# Estimates from a network trained on simulations for possibly hypothetical materials (not simulated directly)

According to ML-HSE06, the (01-12) surface of FeW(PO4)2 (space group R3) (from the bulk band edges) has an ionisation energy of 6.15 eV.